Surrogate-model predictions

{"compound": "film of orthorhombic PtSi(011) on hexagonal ScAl3C3(0001)", "method": "estimated r2SCAN+rVV10", "remark": "this method failed a lab check: work of separation", "work of separation per unit area [J m-2]": 3.66}
{"compound": "Pm-3m NbIr3(100) on P4/nmm BaHCl(101)", "method": "estimated r2SCAN+rVV10", "remark": "this method failed a lab check: work of separation", "work of separation per unit area [J m-2]": 1.49}
{"compound": "film of tetragonal Mo2N(100) on monoclinic As2S3(010)", "method": "estimated r2SCAN+rVV10", "remark": "this method failed a lab check: work of separation", "work of separation per unit area [J m-2]": 1.52}
{"compound": "film of D03-ordered Fe3Al(110) on tetragonal Nb5Se4(100)", "method": "estimated r2SCAN+rVV10", "work of separation per unit area [J m-2]": 1.58}
{"compound": "film of tetragonal MoO2(101) on hexagonal Zr(10-11)", "method": "estimated r2SCAN+rVV10", "work of separation per unit area [J m-2]": 4.32}
{"compound": "film of orthorhombic Pd7Se4(110) on hexagonal GaN(10-10)", "method": "estimated r2SCAN+rVV10", "remark": "this method failed a lab check: work of separation", "work of separation per unit area [J m-2]": 1.68}
{"compound": "Fm-3m TaN(100) on P42/nmc HgI2(001)", "method": "estimated r2SCAN+rVV10", "remark": "this method failed a lab check: work of separation", "work of separation per unit area [J m-2]": 0.81}
{"compound": "film of cubic BaNbO3(100) on cubic ZrN(100)", "method": "estimated r2SCAN+rVV10", "work of separation per unit area [J m-2]": 1.68}